These calculated values have been blurred a little, so none is exact.

For a system consisting of Sc on Zr's site next to Si on Zr's site in monoclinic ZrO2 (P21/c) (remark: some electrons of Sc_Zr–Si_Zr(-2) may be the host's own), the approximate PBE0 binding energy of the complex (Sc_{Zr}^{-} + Si_{Zr}^{-} → (Sc_{Zr}-Si_{Zr})^{2-}, positive means attraction) is about 0.0 eV.
The approximate r2SCAN value of the binding energy of the complex (Be_{Si}^{2-} + Ti_{Si}^{0} → (Be_{Si}-Ti_{Si})^{2-}, positive means attraction) for Be on Si's site next to Ti on Si's site in 4H-SiC (P63mc) is about 0.3 eV.
[approximate HSE06] The binding energy of the complex (N_{O}^{-} + H_{i}^{+} → (N_{O}-H_{i})^{0}, positive means attraction) for nitrogen replacing oxygen neighboring hydrogen at an interstitial site in rhombohedral LAO is 1.4 eV.
Q: What is the approximate HSE06 binding energy of the complex (Fermi level at the conduction band minimum, positive means attraction) for a phosphorus antisite on the indium site neighboring a phosphorus antisite on the indium site in zinc blende indium(III) phosphide (F-43m, cubic)? A: 1.1 eV.
